Predictions of a model fitted to DFT for real and hypothetical materials (not first-principles results).

Within ML-r²SCAN, Zn3Ni3Mo2Ru9Pt3 (space group Cm) is found to have a formation energy of -0.1 eV/atom. Y2CoS5 (space group C2221) was studied in ML-r2SCAN+rVV10, where its formation energy equals -1.6 eV/atom. Within ML-r²SCAN, Nb5W4Al (space group P4/mmm) is found to have a formation energy of -0.1 eV/atom. Within ML-r²SCAN, TiGe2N4 (space group Pmm2) is found to have a formation energy of -0.6 eV/atom. Ta17Nb4Mo3W4 (space group P-43n) was studied in ML-r²SCAN, where its formation energy equals -0.1 eV/atom. Within ML-r²SCAN, Mn4NiZnN2 (space group Cm) is found to have a formation energy of -0.4 eV/atom. Within ML-r2SCAN+U, GaFeCl6 (space group R-3) is found to have a formation energy of -1.2 eV/atom. CrSb2O6 (space group P1) was studied in ML-r2SCAN+U, where its formation energy equals -1.7 eV/atom. Within ML-r²SCAN, CaAuZn2Be (space group Imm2) is found to have a formation energy of -0.3 eV/atom. La2Zn5Ge (space group Cmcm) was studied in ML-r²SCAN, where its formation energy equals -0.5 eV/atom. Within ML-r2SCANh, Cd5OS4 (space group I-4m2) is found to have a formation energy of -0.9 eV/atom. Y4As3Te (space group Cmmm) was studied in ML-r2SCAN+rVV10, where its formation energy equals -1.8 eV/atom. TmNi6Ge6 (space group Immm) was studied in ML-r²SCAN, where its formation energy equals -0.4 eV/atom. Within ML-r²SCAN, Ag2Au3Ga (space group C2/c) is found to have a formation energy of -0.1 eV/atom. Ni3RhGe8 (space group Pm-3m) was studied in ML-r²SCAN, where its formation energy equals -0.2 eV/atom. Within ML-r²SCAN, CaLa3P6Pd12Pt2 (space group P1) is found to have a formation energy of -0.9 eV/atom.